Sc₂Nb₆Al₄Pd (space group P4/mbm)
functional: ML-DFT (r2SCAN)
stiffness coefficient c66: 67.3 GPa

Na₃BiSe₃ (space group Pnma)
functional: ML-r2SCAN+rVV10
Poisson ratio (ν): 0.276

Na2LiCsSb2 (space group Ibam)
functional: ML-DFT (r2SCAN)
predicted minimum direct band gap with spin-orbit coupling: 0.55 eV

Ti₃TaO₈ (space group P1), at 300 K
functional: ML-r2SCAN+U
median lifetime of the phonons responsible for heat conduction: 8.8 ps

Sr6PdAu5 (space group Cmmm)
functional: ML-DFT (r2SCAN)
plasmonic quality factor −ε1/ε2 at 633 nm: 0.15

LuYO₂(O₂) (space group P3m1)
functional: ML-r2SCAN+rVV10
E_coh: 6.64 eV/atom

Na2Sn (space group C2221)
functional: ML-DFT (r2SCAN)
D(EF): 0.132 per eV per atom

Sr₆Ga₂O (space group P2₁/c)
functional: ML-DFT (r2SCAN)
longitudinal sound velocity vL: 3.38 km s⁻¹